Compound	Space group	Method	Estimated bandgap energy [eV]
ScTiTaO₆	Pmmn	ML-HSE	4.39
sodium pertechnetate	I4₁/a	an ML model of an optimally tuned hybrid with spin-orbit coupling	5.52